- Sc3InS6 (R3): ML-r²SCAN directionally averaged lattice thermal conductivity κ<sub>l</sub> at 300 K for a monoisotopic composition (Peierls–Boltzmann equation, r2SCAN) 3.08 W/m·K
- hexagonal Ba<sub>3</sub>YB<sub>9</sub>O<sub>18</sub> (P6<sub>3</sub>/m, No. 176), at 300 kelvin: ML-r²SCAN phonon thermal conductivity of the isotopically pure crystal 1.87 W/m·K
- orthorhombic LiSmEu<sub>2</sub>O<sub>4</sub> (Pnma, No. 62), at 300 kelvin: ML-r²SCAN phonon thermal conductivity of the isotopically pure crystal 3.02 W/m·K
- triclinic Ag<sub>2</sub>HCNO (P-1, No. 2), at 300 kelvin: ML-r²SCAN phonon thermal conductivity of the isotopically pure crystal 1.16 W/m·K